Estimated by a model fitted to DFT

{"formula": "monoclinic ZrO2", "sg": "P21/c", "case": "first-neighbour pair formed by the Ga_Zr substitutional defect and a single Mo atom replacing Zr", "xc": "surrogate HSE06", "remark": "shallow levels aren't counted", "energy of the -2/-3 transition above the valence band top [eV]": 5.2}
{"formula": "α-Al2O3", "sg": "R-3c", "case": "As on O's site next to Na on Al's site", "xc": "estimated HSE06", "remark": "shallow levels aren't counted", "transition level above valence band (-2/-3) [eV]": 4.82}
{"formula": "HfO2", "sg": "Pca21", "case": "Lu at a Hf site next to a Hf_i interstitial", "xc": "ML-predicted HSE06", "remark": "shallow levels aren't counted", "location of ε(+3/+2) above the valence band edge [eV]": 3.95}
{"formula": "β-Si3N4", "case": "complex of a carbon atom occupying a silicon site and niobium in place of one silicon atom", "xc": "ML-estimated HSE06", "remark": "shallow levels aren't counted", "transition level above valence band (+1/0) [eV]": 2.87}
{"formula": "β-Ga2O3", "case": "C on O's site next to interstitial N", "xc": "surrogate HSE06", "remark": "shallow levels aren't counted", "transition level above valence band (+4/+3) [eV]": 1.02}
{"formula": "HfZrO4", "sg": "Pc", "case": "nearest-neighbour pair of W occupying one Zr site and the Fe_Hf substitutional defect, an ordered alloy", "xc": "estimated HSE06", "remark": "shallow levels aren't counted", "energy of the 0/-1 transition above the valence band top [eV]": 3.42}